Machine-learning estimates.

ML-DFT-HSE06 predicts that a (1̄ 1 1)-oriented ZnSb₂O₆ surface (space group P1̄, no. 2) (from the bulk band edges) has a VBM depth below vacuum of 9.08 eV. ML-r²SCAN+rVV10 predicts that a (0 0 1)-oriented InHg₂AgSe₄ surface (space group I4̄2m, no. 121) (from the bulk band edges) has a VBM depth below vacuum of 5.36 eV.